# A fitted model's guesses (not simulated directly)

the SiGe(110)/VB2 interface was studied in ML-r²SCAN, where its interface energy E_int equals 1.52 J m-2. Within ML-r²SCAN, AuCu on β-Ga2O3(-201) is found to have an interface energy E_int of 1.48 J m-2. the InAs(110)/Gd interface was studied in ML-r²SCAN, where its interface energy E_int equals -3.53 J m-2. Within ML-r²SCAN, the BP(110)/ScH2 interface is found to have an interface energy E_int of 0.92 J m-2. the ZnTe(001)/Sc5Pb3 interface was studied in ML-r²SCAN, where its interface energy E_int equals -0.49 J m-2. Within ML-r²SCAN, TiGe2 on 4H-SiC(0001) is found to have an interface energy E_int of 1.65 J m-2. Within ML-r²SCAN, the CdSe(000-1)/ScFe2 interface is found to have an interface energy E_int of -0.02 J m-2. HfSn on Si(001), with segregated P was studied in ML-r²SCAN, where its interface energy E_int equals 0.47 J m-2. the BP(001)/ScCu2Ga interface was studied in ML-r²SCAN, where its interface energy E_int equals 0.61 J m-2. Within ML-r²SCAN, the Ga2AsP(110)/ZrCu5 interface is found to have an interface energy E_int of 0.59 J m-2. Within ML-r²SCAN, Zr3Si2 on GaN(000-1) is found to have an interface energy E_int of 0.02 J m-2. Within ML-r²SCAN, the AlGaAs2(001)/AgZn interface is found to have an interface energy E_int of 0.77 J m-2. the InP(110)/RhTe2 interface was studied in ML-r²SCAN, where its interface energy E_int equals 0.57 J m-2. Within ML-r²SCAN, the CdZnTe2(001)/ZrIr3 interface is found to have an interface energy E_int of 0.86 J m-2. the ZnO(000-1)/Re3B interface was studied in ML-r²SCAN, where its interface energy E_int equals 1.89 J m-2. the O-terminated diamond(110)/Y interface was studied in ML-r²SCAN, where its interface energy E_int equals -5.14 J m-2. Within ML-r²SCAN, the H-terminated diamond(111)/CrB interface is found to have an interface energy E_int of 2.49 J m-2. Within ML-r²SCAN, the F-terminated diamond(111)/Hf3SiC2 interface is found to have an interface energy E_int of -5.10 J m-2. RuAl on 4H-SiC(000-1) was studied in ML-r²SCAN, where its interface energy E_int equals 1.99 J m-2. NbIr on SiGe(001) was studied in ML-r²SCAN, where its interface energy E_int equals 0.45 J m-2. Within ML-r²SCAN, the In2AsP(110)/TaN interface is found to have an interface energy E_int of -0.33 J m-2. the 4H-SiC(000-1)/SrVO3 interface was studied in ML-r²SCAN, where its interface energy E_int equals -1.76 J m-2. Within ML-r²SCAN, the ZnO(0001)/ZrNi2Si2 interface is found to have an interface energy E_int of -1.57 J m-2. Within ML-r²SCAN, BaGe6 on CdS(000-1) is found to have an interface energy E_int of -1.15 J m-2.